Surrogate-model predictions

| Compound | Method | Remark | Work of separation [J/m²] |
|---|---|---|---|
| ZrNi₃ (10-10)/Th₂N₂Te (102) junction | ML-predicted r²SCAN+rVV10 | this method failed a lab check: work of separation | 2.1 |
| Fm-3m ThN(100) on I41/a BaMoO4(001) | ML-predicted r²SCAN+rVV10 | this method failed a lab check: work of separation | 1.5 |
| AlAs (100)/ZnSe (100) junction | ML-predicted r²SCAN+rVV10 | - | 2.3 |
| KTaO₃ (110)/Ga₂Se₃ (010) junction | ML-predicted r²SCAN+rVV10 | - | 1 |